Surrogate-model predictions

surrogate r2SCAN+rVV10 predicts that a film of rhombohedral antimony triiodide (0001) on tetragonal lead titanate (100) has an interface separation energy of 0.4 J m⁻². surrogate r2SCAN+rVV10 gives Fd-3m ScNi2(100) on P-3m1 SiTe2(0001) an interface separation energy of 2.64 J m⁻². surrogate r2SCAN+rVV10 predicts that Pm-3m LaPb3(110) on R-3m NaHoS2(0001) (remark: this method failed a lab check: work of separation) has an interface separation energy of 0.96 J m⁻². surrogate r2SCAN+rVV10 predicts that a film of hexagonal zirconium (0001) on cubic gallium phosphide (110) (remark: this method failed a lab check: work of separation) has an interface separation energy of 2.74 J m⁻². surrogate r2SCAN+rVV10 gives a film of hexagonal titanium (0001) on monoclinic praseodymium niobate (22-1) (remark: this method failed a lab check: work of separation) an interface separation energy of 2.61 J m⁻². surrogate r2SCAN+rVV10 gives a film of fcc copper (100) on tetragonal tribarium silicate (112) (remark: this method failed a lab check: work of separation) an interface separation energy of 0.53 J m⁻². surrogate r2SCAN+rVV10 predicts that a film of trigonal Co2AlSi2 (11-20) on titanium dioxide (110) [P4_2/mnm] (remark: this method failed a lab check: work of separation) has an interface separation energy of 1.34 J m⁻². surrogate r2SCAN+rVV10 predicts that a film of antifluorite dirhodium phosphide (111) on B2 NdHg (110) has an interface separation energy of 2.62 J m⁻². surrogate r2SCAN+rVV10 gives a film of tetragonal titanium aluminide (101) on cubic beryllium selenide (111)A (remark: this method failed a lab check: work of separation) an interface separation energy of 1.42 J m⁻². surrogate r2SCAN+rVV10 gives P-3m1 TiTe2(0001) on P42/mnm ZnF2(100) (remark: this method failed a lab check: work of separation) an interface separation energy of 0.3 J m⁻². surrogate r2SCAN+rVV10 gives a film of rhombohedral RbHoSe2 (10-14) on tetragonal copper gallium sulfide (101) an interface separation energy of 0.6 J m⁻². surrogate r2SCAN+rVV10 gives Pm-3m Pd3Sn(100) on P-3m1 Ti2O(01-11) an interface separation energy of 3.76 J m⁻². surrogate r2SCAN+rVV10 gives P63/m AcCl3(10-10) on F-43m GaP(111)B an interface separation energy of 0.21 J m⁻². surrogate r2SCAN+rVV10 gives Fm-3m Co(111) on Pm-3m BaNbO3(100) an interface separation energy of 2.43 J m⁻². surrogate r2SCAN+rVV10 gives the cerium (001)–molybdenum trioxide (100) interface (remark: this method failed a lab check: a work of adhesion's change between two substrates) a work of interfacial separation per unit area of 4.69 J m⁻². surrogate r2SCAN+rVV10 predicts that a film of rhombohedral yttrium oxyfluoride (01-12) on rhombohedral thorium(IV) nitride (0001) has an interface separation energy of 1.96 J m⁻². surrogate r2SCAN+rVV10 predicts that a film of L12 trinickel silicide (111) on orthorhombic Hf3AlN (010) has an interface separation energy of 4.54 J m⁻². surrogate r2SCAN+rVV10 predicts that Li(110) on Ta2O5(100) (B-type pentoxide structure) (remark: this method failed a lab check: a work of adhesion's change between two substrates) has a work of interfacial separation per unit area of 1.57 J m⁻². surrogate r2SCAN+rVV10 gives a film of cubic zirconium nitride (100) on hexagonal gallium nitride (10-10) (remark: this method failed a lab check: work of separation) an interface separation energy of 2.11 J m⁻². surrogate r2SCAN+rVV10 predicts that a film of cubic gallium nitride (111)A on hexagonal potassium bismuthide (10-10) has an interface separation energy of 1.29 J m⁻². surrogate r2SCAN+rVV10 gives a film of hexagonal technetium (10-11) on monoclinic ScAl3N4 (010) [wurtzite (11-20)] (remark: this method failed a lab check: work of separation) an interface separation energy of 2.73 J m⁻². surrogate r2SCAN+rVV10 predicts that Zr(0001) on Al-ended V2AlC(0001) (211 MAX structure) (remark: this method has passed no lab check, and failed one on pairs that react) has a work of interfacial separation per unit area of 3.47 J m⁻². surrogate r2SCAN+rVV10 predicts that a film of face-centered cubic rhodium (111) on orthorhombic V2MoO8 (010) (remark: this method failed a lab check: work of separation) has an interface separation energy of 1.79 J m⁻². surrogate r2SCAN+rVV10 gives the silver (111)–bismuth oxide (010) interface (remark: this method failed a lab check: a work of adhesion's change between two substrates) a work of interfacial separation per unit area of 0.6 J m⁻².